According to ML-r2SCAN+rVV10 with HSE06 band edges, Cu$_3$Au(111) on a LaInO$_3$(001) (orthorhombic perovskite type) substrate has a Schottky barrier Φ$_n$ of 1.77 eV.
At the ML-r2SCAN+rVV10 with HSE06 band edges level, TiAl(101) on an YVO$_4$(100) (zircon type) substrate shows a Schottky barrier Φ$_n$ of 0.28 eV.
At the ML-r2SCAN+rVV10 with HSE06 band edges level, Pb(001) on a BaO-terminated BaTiO$_3$(001) (cubic perovskite type) substrate shows a Schottky barrier Φ$_n$ of 2.10 eV.
According to ML-r2SCAN+rVV10 with HSE06 band edges, Pd(111) on MoO3(100) (molybdite structure) has a Schottky barrier Φ$_n$ of 0.40 eV.
According to ML-r2SCAN+rVV10 with HSE06 band edges, Sn(100) on a Sb$_2$O$_3$(100) (valentinite type) substrate has a Schottky barrier Φ$_n$ of 1.25 eV.
At the ML-r2SCAN+rVV10 with HSE06 band edges level, Ti(0001) on a SiO$_2$(100) (rutile structure) substrate shows a Schottky barrier Φ$_n$ of 2.87 eV.
According to ML-r2SCAN+rVV10 with HSE06 band edges, Au(001) on a LaGaO$_3$(100) (orthorhombic perovskite type) substrate has a Schottky barrier Φ$_n$ of 2.49 eV.
At the ML-r2SCAN+rVV10 with HSE06 band edges level, CuZn(110) on Zr-ended CaZrO3(010) (orthorhombic perovskite structure) shows a Schottky barrier Φ$_n$ of 2.27 eV.
At the ML-r2SCAN+rVV10 with HSE06 band edges level, Fe(110) on a Li$_2$SiO$_3$(100) (lithium metasilicate type) substrate shows a Schottky barrier Φ$_n$ of 2.76 eV.
At the ML-r2SCAN+rVV10 with HSE06 band edges level, Ru(0001) on a MgCO$_3$(10$\bar{1}$4) (calcite type) substrate shows a Schottky barrier Φ$_n$ of 2.67 eV.
At the ML-r2SCAN+rVV10 with HSE06 band edges level, Ga(010) on a LaAlO$_3$(10$\bar{1}$0) (rhombohedral perovskite type) substrate shows a Schottky barrier Φ$_n$ of 1.72 eV.
At the ML-r2SCAN+rVV10 with HSE06 band edges level, Ir(001) on a CaO(110) (rock salt type) substrate shows a Schottky barrier Φ$_n$ of 2.49 eV.
At the ML-r2SCAN+rVV10 with HSE06 band edges level, Zr(0001) on TiO2(100) (rutile structure) shows a Schottky barrier Φ$_n$ of 0.31 eV.
At the ML-r2SCAN+rVV10 with HSE06 band edges level, Cu(111) on a Ca-terminated CaSnO$_3$(010) (orthorhombic perovskite type) substrate shows a Schottky barrier Φ$_n$ of 0.78 eV.
According to ML-r2SCAN+rVV10 with HSE06 band edges, Sr(111) on a KBr(001) (rock salt type) substrate has a Schottky barrier Φ$_n$ of 0.76 eV.
At the ML-r2SCAN+rVV10 with HSE06 band edges level, Sn(100) on a ZrO$_2$(110) (polar orthorhombic hafnia structure) substrate shows a Schottky barrier Φ$_n$ of 1.86 eV.
At the ML-r2SCAN+rVV10 with HSE06 band edges level, Cd(0001) on a CeO$_2$(110) (fluorite type) substrate shows a Schottky barrier Φ$_n$ of 0.93 eV.
At the ML-r2SCAN+rVV10 with HSE06 band edges level, CuAu(101) on WO3(010) (monoclinic tungsten trioxide structure) shows a Schottky barrier Φ$_n$ of 0.09 eV.
According to ML-r2SCAN+rVV10 with HSE06 band edges, Pd(001) on a Sn-terminated CaSnO$_3$(010) (orthorhombic perovskite type) substrate has a Schottky barrier Φ$_n$ of 1.91 eV.
At the ML-r2SCAN+rVV10 with HSE06 band edges level, Ce(111) on an AlPO$_4$(10$\bar{1}$2) (berlinite type) substrate shows a Schottky barrier Φ$_n$ of 2.17 eV.
According to ML-r2SCAN+rVV10 with HSE06 band edges, Au(111) on La2SiO5(−101) (X1 oxyorthosilicate structure) has a Schottky barrier Φ$_n$ of 3.69 eV.
According to ML-r2SCAN+rVV10 with HSE06 band edges, Mo(110) on a SnO$_2$(100) (rutile type) substrate has a Schottky barrier Φ$_n$ of -0.50 eV.
At the ML-r2SCAN+rVV10 with HSE06 band edges level, AgMg(110) on a TiO$_2$(101) (rutile structure) substrate shows a Schottky barrier Φ$_n$ of 0.37 eV.
At the ML-r2SCAN+rVV10 with HSE06 band edges level, Pt(001) on an Y$_2$O$_3$(110) (bixbyite type) substrate shows a Schottky barrier Φ$_n$ of 2.96 eV.
At the ML-r2SCAN+rVV10 with HSE06 band edges level, Bi(0001) on a Sr-terminated SrZrO$_3$(101) (orthorhombic perovskite type) substrate shows a Schottky barrier Φ$_n$ of 2.92 eV.
At the ML-r2SCAN+rVV10 with HSE06 band edges level, Na(110) on YPO4(100) (zircon structure) shows a Schottky barrier Φ$_n$ of 2.17 eV.
According to ML-r2SCAN+rVV10 with HSE06 band edges, Ta(110) on Sc2Si2O7(110) (thortveitite structure) has a Schottky barrier Φ$_n$ of 1.60 eV.
At the ML-r2SCAN+rVV10 with HSE06 band edges level, AgMg(110) on an YOF(0001) (rhombohedral oxyfluoride type) substrate shows a Schottky barrier Φ$_n$ of 1.96 eV.
At the ML-r2SCAN+rVV10 with HSE06 band edges level, CoAl(110) on a ZnF$_2$(110) (rutile type) substrate shows a Schottky barrier Φ$_n$ of 1.40 eV.
At the ML-r2SCAN+rVV10 with HSE06 band edges level, Bi(0001) on MgTiO3(0001) (ilmenite structure) shows a Schottky barrier Φ$_n$ of 2.55 eV.
At the ML-r2SCAN+rVV10 with HSE06 band edges level, V(110) on a TeO$_2$(101) (paratellurite type) substrate shows a Schottky barrier Φ$_n$ of 1.58 eV.
According to ML-r2SCAN+rVV10 with HSE06 band edges, Na(110) on LiAlO2(100) (γ-LiAlO2 structure) has a Schottky barrier Φ$_n$ of 0.96 eV.